Estimated by a model fitted to DFT

At the surrogate r²SCAN+rVV10 level, Sb2Te (0001)/LaCd (110) shows a work of separation of 1.37 J/m2.

At the surrogate r²SCAN+rVV10 level, I41/a CaWO4(112) on Pnma GeS(100) shows a work of separation of 0.28 J/m2.